These calculated values have been blurred a little, so none is exact.

Based on approximate r2SCAN, the segregation energy (from the interior of In0.5Al0.5As) for Bi substituting for As or P at the In0.5Al0.5As/InP(001) interface (1.43×10¹⁴ per cm²) is estimated at about -0.13 eV.
Our approximate r2SCAN estimate of the segregation energy (from the interior of Ge) for substitutional Zn on Ge or Si sites at the Si0.5Ge0.5/Ge(001) interface (1.55×10¹⁴ per cm²) (remark: the alloy is an ordered stand-in) is 0.09 eV.
We report the approximate HSE06 segregation energy (from the interior of In0.5Al0.5As) for Sb replacing As at the interface between In0.5Al0.5As and the In0.5Ga0.5As(001) substrate (1.44×10¹⁴ per cm²) as -0.18 eV.
Evaluating the segregation energy (from the interior of Si0.5Ge0.5) for Al in place of Ge or Si at the interface of Si0.5Ge0.5 on Si(111) (1.95×10¹⁴ per cm²) (remark: the alloy is an ordered stand-in) with approximate r2SCAN gives about 0.08 eV.
The approximate HSE06 functional places the segregation energy (from the interior of In0.5Al0.5P) for S replacing P at the interface between In0.5Al0.5P and the In0.5Ga0.5P(001) substrate (1.55×10¹⁴ per cm²) at -0.06 eV.
Method: approximate r2SCAN; property: segregation energy (from the interior of In0.25Ga0.75N); structure: Zn substituting for Ga or In at the In0.25Ga0.75N/GaN(0001) interface (2.85×10¹⁴ per cm²); value: about -0.02 eV.
The segregation energy (from the interior of In0.5Al0.5As) for P replacing As at the interface between In0.5Al0.5As and the In0.5Ga0.5As(001) substrate (1.44×10¹⁴ per cm²), according to approximate HSE06, is about 0.05 eV.
For Sn substituting for Al or Ga at the Al0.5Ga0.5As/GaAs(001) interface (1.56×10¹⁴ per cm²), we find the approximate r2SCAN segregation energy (from the interior of Al0.5Ga0.5As) to be about 0.07 eV.
Within approximate r2SCAN, the segregation energy (from the interior of GaAs) for In substituting for Al or Ga at the Al0.5Ga0.5As/GaAs(001) interface (1.56×10¹⁴ per cm²) comes to about -0.12 eV.
[approximate HSE06] The segregation energy (from the interior of Al0.25Ga0.75As) for Sc substituting for Al or Ga at the Al0.25Ga0.75As/GaAs(001) interface (1.56×10¹⁴ per cm²) is 0.05 eV.
The value we adopt for the approximate r2SCAN segregation energy (from the interior of Si) of Mg in place of Ge or Si at the interface of Si on Si0.75Ge0.25(001) (1.66×10¹⁴ per cm²) (remark: the alloy is an ordered stand-in) is -0.2 eV.
Going by approximate r2SCAN, the segregation energy (from the interior of Si) for Se in place of Ge or Si at the interface of Si0.75Ge0.25 on Si(001) (0.84×10¹⁴ per cm²) (remark: the alloy is an ordered stand-in) should be about 0.0 eV.
Our approximate r2SCAN estimate of the segregation energy (from the interior of In0.25Ga0.75As) for Si substituting for Ga or In at the In0.25Ga0.75As/GaAs(001) interface (0.78×10¹⁴ per cm²) is 0.05 eV.
Applied to silicon incorporated on aluminum, gallium or indium sites at the interface between In0.5Al0.5As and the In0.5Ga0.5As(001) substrate (1.44×10¹⁴ per cm²), approximate HSE06 gives the segregation energy (from the interior of In0.5Al0.5As) as -0.18 eV.
The segregation energy (from the interior of In0.5Al0.5As) for Sc in place of Al or In at the interface of In0.5Al0.5As on InP(001) (0.72×10¹⁴ per cm²), according to approximate r2SCAN, is -0.16 eV.
